1. Pb(001) on MgF2(110) (rutile structure): ML-r2SCAN+rVV10 with HSE06 band edges electron barrier 2.34 eV
2. Ir(111) on SrF2(110) (fluorite structure): ML-r2SCAN+rVV10 with HSE06 band edges electron barrier 4.78 eV
3. Re (0001) on top of Hf-terminated SrHfO3 (101) (orthorhombic perovskite structure): ML-r2SCAN+rVV10 with HSE06 band edges electron barrier 2.55 eV
4. Ir (001) on top of Sr2TiO4 (001) (K2NiF4 structure): ML-r2SCAN+rVV10 with HSE06 band edges electron barrier 0.70 eV